Surrogate-model predictions

With ML-r2SCAN+rVV10, we obtain for Pd7Se2(10-1)/Ir2P(100) a work of separation of 3.4 J/m².